crystal & symmetry & method & Fermi-level density of states [per eV per atom] \\
\hline
BaGaGeIn$_{2}$ & Imm2 & ML-r2SCAN & 0.25 \\
SrNRhGa6 & F-43m & ML-r2SCAN & 0.32 \\
CGa$_{2}$Pd$_{2}$Rh$_{4}$ & P4/mmm & ML-r2SCAN & 0.8 \\
Ag13Te & P3 & ML-r2SCAN+rVV10 & 0.24 \\